# Predictions of a model fitted to DFT for possibly hypothetical materials (not calculations)

Calculations on Ti5Te4(100) on top of Nd2O3(0001) with ML-r2SCAN+rVV10 with HSE06 band edges (remark: this method failed a lab check; 4f levels left out) yield a Schottky barrier height for electrons of 1.33 eV. With ML-r2SCAN+U+rVV10, we obtain for K3Pd2Br9 (P63/m) (remark: without LO-TO splitting) a highest phonon wavenumber at q = 0 (without LO–TO splitting) of 251 cm-1.